Surrogate-model predictions

Pm-3m SmRh(100)/Pnnm OsAs2(101) interface; ML-r2SCAN+rVV10 (remark: this method failed a lab check: work of separation); interface separation energy: 3.35 J/m²
Pm-3m BaSnO3(100)/Pm-3m RbGeI3(100) interface; ML-r2SCAN+rVV10; interface separation energy: 0.83 J/m²
Fm-3m TaN(100)/Fm-3m LiH(100) interface; ML-r2SCAN+rVV10 (remark: this method failed a lab check: work of separation); interface separation energy: 1.27 J/m²
P21/m MoTe2(001)/Cmcm CrB(111) interface; ML-r2SCAN+rVV10; interface separation energy: 1.05 J/m²